At the ML-HSE06+SOC level, ZnTe/In0.875Ga0.125As on GaSb(001) (remark: this method failed a lab check) shows a hole barrier from the first layer into the second of -0.12 eV.

At the ML-r²SCAN level, LaPd2Sn [Fm-3m] shows a shear modulus of 14.8 GPa.

According to ML-r2SCANh, tetragonal Na2ZnGeO4 [No. 82] has a static dielectric constant of 6.27.

According to ML-r²SCAN, tetragonal ordered Ti0.9375Hf0.0625Al [No. 123] has a predicted band gap of 0.00 eV.

According to ML-GGA-PBEsol, the (01-12) surface of CaZr2N3 [P-3m1] has a work function of 2.06 eV.

According to ML-HSE, Si0.12As0.28Te0.3Se0.3 glass (remark: a learned potential made the glass) has a predicted gap without tail states of 1.85 eV.

At the ML-r2SCAN with HSE06 band edges level, interstitial H in Nd2CuAlO6 [P21/c] (remark: further charges may be stable; 4f levels left out) shows a transition level above valence band (+1/0) of 1.84 eV.

At the ML-r2SCAN+rVV10 level, a neutral vacant S site (Va_S) in orthorhombic copper(II) sulfide (CuS) [No. 59] (S-rich limit) shows a formation energy of 1.65 eV.

At the ML-r²SCAN level, orthorhombic Sc6Rh5In [No. 71] shows a formation energy of -0.92 eV per atom.

According to ML-r2SCAN and HSE06, FeP2S4 [Pnma] has an electronic permittivity of 6.24.

According to ML-HSE, rhombohedral ZnMg2N2 [No. 166] has a predicted band gap of 2.03 eV.

At the ML-r²SCAN level, a neutral vacant Lu site (Va_Lu) in trigonal Y2Lu4Pb6O21 [No. 147] (Lu-rich limit) shows a formation energy of 13.68 eV.

According to ML-r²SCAN, orthorhombic HfZrIr [No. 69] has a formation energy of -0.76 eV per atom.

At the ML-HSE level, rhombohedral Mn6WO12 [No. 148] shows a predicted band gap of 1.85 eV.

According to ML-HSE, MoAl2S4 [P3] has a predicted band gap of 1.87 eV.

According to ML-r²SCAN, rhombohedral Hf3NpC3O [No. 160] has a formation energy of -1.40 eV per atom.

According to ML-r2SCAN+rVV10, single-layer Bi2Te3 in contact with W(100) has a unrelaxed work of separation of 4.10 J/m².

According to ML-r²SCAN, Bi3OsO7 [P21] has a bulk modulus of 81 GPa.

At the ML-r2SCAN+rVV10 level, triclinic C16H20N6O8Zn [No. 2] (T = 300 K) shows an isotopically pure lattice thermal conductivity of 1.72 W/(m K).

According to ML-r²SCAN, orthorhombic CaTa2O4 [No. 57] (remark: without LO-TO splitting) has a highest zone-center phonon frequency of 715 cm⁻¹.

At the ML-r2SCAN+rVV10 level, tetragonal Fe3VSe4 [No. 81] shows a mean linear thermal expansion at 300 K of 9.5 ppm/K.

According to ML-r2SCAN+U and HSE06, triclinic Mo2O5F2 [No. 1] has an electronic permittivity of 3.90.

According to an ML model of a dielectric-dependent hybrid+SOC, the BiY0.75Al0.25O3–BaTiO3 heterointerface on a (001) GdScO3 substrate (remark: this method failed a lab check) has a hole barrier from the first layer into the second of 0.82 eV.

According to ML-r²SCAN, SrRu(LuO3)2 [R-3] has a bulk modulus of 129 GPa.